| Formula | Method | Remark | EF − Ev at the interface [eV] |
|---|---|---|---|
| cubic Nb3Pt(110) on top of 6H SiC(0001)B | ML-r2SCAN+rVV10 with HSE06 band edges | this method failed a lab check | 1.90 |
| cubic LaPd3(110) on top of cubic Y3Al5O12(110) | ML-r2SCAN+rVV10 with HSE06 band edges | this method failed a lab check | 4.21 |
| Fm-3m Ir(100) on F-43m BeS(110) | ML-r2SCAN+rVV10 with HSE06 band edges | this method failed a lab check | 2.35 |
| tetragonal TiAl3(001) on top of Ruddlesden-Popper Ca3Ti2O7(100) | ML-r2SCAN+rVV10 with HSE06 band edges | this method failed a lab check | 3.85 |
| hexagonal C(0001) on top of rhombohedral YOF(0001), fit 2 | ML-r2SCAN+rVV10 with HSE06 band edges | this method failed a lab check | 3.05 |
| fcc Au(100) on top of cubic Cu3NbSe4(100) | ML-r2SCAN+rVV10 with HSE06 band edges | this method failed a lab check | 1.28 |
| hexagonal Ti3Se4(11-20) on top of cubic LaN(100) | ML-r2SCAN+rVV10 with HSE06 band edges | this method failed a lab check | 0.85 |
| fcc Ag(110) on top of rhombohedral NiCl2(0001) | ML-r2SCAN+rVV10 with HSE06 band edges | this method failed a lab check | 3.11 |